MoSb (Pnma) / ML-GGA-PBEsol / estimated band-gap energy 0.00 eV